{"compound": "FeO2", "space_group": "I41/a", "method": "ML-DFT-r2SCAN", "vibrational free energy F_vib at T = 50 K [meV/atom]": 71.0}
{"compound": "RbAl(CN2)2", "space_group": "Pbcn", "method": "ML-DFT-r2SCAN", "vibrational free energy F_vib at T = 200 K [meV/atom]": 97.2}